Estimates, from a fitted model

# ML-estimated static dielectric constant; ML-estimated thermal conductivity [W/(cm K)]; ML-estimated atomic volume [Å^3]; ML-estimated band gap [electronvolts]
LaGdZn<sub>2</sub>P<sub>2</sub>O<sub>2</sub> 22.1 0.0236 17.60 1.7
RhZn<sub>2</sub>Co<sub>5</sub>O<sub>11</sub> 11.0 0.067 9.80 1.6
LaTa<sub>0.9</sub>Nb<sub>0.1</sub>O<sub>4</sub> 33.6 0.0194 13.63 4.2
YH<sub>0.05</sub>N<sub>0.95</sub> 71 0.112 14.36 1.8
BaNa<sub>2</sub>O<sub>2</sub> 15.0 0.0349 17.09 4.4
Sr2PN2.8O0.2 14.6 0.0255 14.58 3.5
Rb<sub>4</sub>BaGe<sub>3</sub>O<sub>9</sub> 8.3 0.0114 18.72 4.6
HoCoSe<sub>3</sub> 18.9 0.0152 20.4 0.48